Approximate values from a learned model for possibly hypothetical materials

We ran ML-r²SCAN shifted to the HSE06 gap on orthorhombic BiIn5P2S9 (Pmna, no. 53) and found that its birefringence Δn at long wavelengths is 0.086.
When triclinic C12H14As2O6P2Zn (P-1, no. 2) is calculated with ML-r²SCAN+rVV10 shifted to the HSE06 gap, the birefringence Δn at long wavelengths is 0.160.
We ran ML-r²SCAN shifted to the HSE06 gap on trigonal AgLaO4Zn2 (P-3, no. 147) and found that its birefringence Δn at long wavelengths is 0.035.
We ran ML-r²SCAN shifted to the HSE06 gap+SOC on orthorhombic Cs2PbZn (Cmcm, no. 63) and found that its birefringence Δn at long wavelengths is 0.82.
We ran ML-r²SCAN shifted to the HSE06 gap on SmTaPd2Sb2 (Pmn21) and found that its birefringence Δn at long wavelengths is 0.099.
When Cs2Sc2ZrS6 (C2/m) is calculated with ML-r²SCAN+rVV10 shifted to the HSE06 gap, the birefringence Δn at long wavelengths is 0.166.
When Sr2OS (Ccc2) is calculated with ML-r²SCAN+rVV10 shifted to the HSE06 gap, the birefringence Δn at long wavelengths is 0.035.
When monoclinic CrCsLiO4 (P21/c, no. 14) is calculated with ML-r²SCAN shifted to the HSE06 gap, the birefringence Δn at long wavelengths is 0.0105.
When monoclinic Cu2In2O5 (P2/c, no. 13) is calculated with ML-r²SCAN shifted to the HSE06 gap, the birefringence Δn at long wavelengths is 0.149.
We ran ML-r²SCAN+U shifted to the HSE06 gap on monoclinic Cl4I2Rb2U (C2/m, no. 12) and found that its birefringence Δn at long wavelengths is 0.051.
When monoclinic MgO5Se2 (C2/c, no. 15) is calculated with ML-r²SCAN+rVV10 shifted to the HSE06 gap, the birefringence Δn at long wavelengths is 0.185.
When monoclinic CaO6SnSr2 (P21/c, no. 14) is calculated with ML-r²SCAN shifted to the HSE06 gap, the birefringence Δn at long wavelengths is 0.060.
When Li3Y2ScSe6 (C2/m) is calculated with ML-r²SCAN+rVV10 shifted to the HSE06 gap, the birefringence Δn at long wavelengths is 0.122.
We ran ML-r²SCAN+U shifted to the HSE06 gap on monoclinic BeFe3O13P3 (P21/m, no. 11) and found that its birefringence Δn at long wavelengths is 0.057.
When triclinic Co3LuMn4O28P5 (P-1, no. 2) is calculated with ML-r²SCAN+U shifted to the HSE06 gap, the birefringence Δn at long wavelengths is 0.118.
We ran ML-r²SCAN+U shifted to the HSE06 gap on monoclinic FeFrO12P4 (C2/c, no. 15) and found that its birefringence Δn at long wavelengths is 0.027.
When monoclinic Ca2CdMgO10TaV2 (P21/m, no. 11) is calculated with ML-r²SCAN+U shifted to the HSE06 gap, the birefringence Δn at long wavelengths is 0.200.
When monoclinic Cl2O2U (C2/m, no. 12) is calculated with ML-r²SCAN+rVV10 shifted to the HSE06 gap, the birefringence Δn at long wavelengths is 0.158.
When triclinic ReS4Tl (P-1, no. 2) is calculated with ML-r²SCAN+rVV10 shifted to the HSE06 gap, the birefringence Δn at long wavelengths is 0.202.
We ran ML-r²SCAN+rVV10 shifted to the HSE06 gap on orthorhombic As7Br2H5O2V (P212121, no. 19) and found that its birefringence Δn at long wavelengths is 0.130.
We ran ML-r²SCAN+U shifted to the HSE06 gap on orthorhombic Ca3O4V (Cmmm, no. 65) and found that its birefringence Δn at long wavelengths is 0.0107.
We ran ML-r²SCAN shifted to the HSE06 gap+SOC on Ba3Ir2H12 (P-3m1) and found that its birefringence Δn at long wavelengths is 0.0126.
We ran ML-r²SCAN+rVV10 shifted to the HSE06 gap on trigonal MoS4Se4W3 (P3m1, no. 156) and found that its birefringence Δn at long wavelengths is 0.72.
When RaTaCd4Sb5O20 (P3) is calculated with ML-r²SCAN shifted to the HSE06 gap, the birefringence Δn at long wavelengths is 0.0204.
When orthorhombic Br2ClNa3 (Immm, no. 71) is calculated with ML-r²SCAN+rVV10 shifted to the HSE06 gap, the birefringence Δn at long wavelengths is 0.0014.
We ran ML-r²SCAN shifted to the HSE06 gap on monoclinic AlLaO7Sn2 (P21/c, no. 14) and found that its birefringence Δn at long wavelengths is 0.036.
We ran ML-r²SCAN shifted to the HSE06 gap on BaCa2V2O8 (P-3) and found that its birefringence Δn at long wavelengths is 0.0196.
When hexagonal ordered WTe1.5S0.5 (P-6m2, no. 187) is calculated with ML-r²SCAN+rVV10 shifted to the HSE06 gap, the birefringence Δn at long wavelengths is 0.82.
When trigonal Ba3Ga3O14SbSi2 (P321, no. 150) is calculated with ML-r²SCAN shifted to the HSE06 gap, the birefringence Δn at long wavelengths is 0.0143.
When orthorhombic Li8S6Si (Pna21, no. 33) is calculated with ML-r²SCAN shifted to the HSE06 gap, the birefringence Δn at long wavelengths is 0.0108.
We ran ML-r²SCAN+rVV10 shifted to the HSE06 gap on orthorhombic As8CaCd4Sr7 (Pccn, no. 56) and found that its birefringence Δn at long wavelengths is 0.067.
We ran ML-r²SCAN+rVV10 shifted to the HSE06 gap on SnNSe (P21/c) and found that its birefringence Δn at long wavelengths is 0.94.